Predictions of a model fitted to DFT for known or invented materials:

We ran ML-hybrid DFT (HSE06) on a Si-for-Al substitution (SiAl) in AgZn2AlTe4 (I-42m) (remark: further charges may be stable) and found that its transition level below conduction band (+1/0) is 0.56 eV.

When YCu2Ge2 (I4/mmm) is calculated with ML-DFT (r2SCAN), the mean sound speed is 3.24 km/s.

We ran ML-r²SCAN+rVV10 on Al2CrTe4 (P-3m1) and found that its reflectance (650 nm) is 24.6 %.

We ran ML-r²SCAN + SOC on BaSr2In2As4 (C2/m) and found that its conduction spin splitting coefficient α is 0.0000 eV Å.